Rough figures, taken from calculations and perturbed at random

Q: What does approximate HSE06 give for a Lu–Si defect pair (Lu_Hf–Si_Hf) in baddeleyite-type hafnium oxide (remark: the host may rearrange around Lu_Hf–Si_Hf(+1))?
A: The Eb (positive = bound) for Fermi level at the host's own trapped hole's level is 0.11 eV.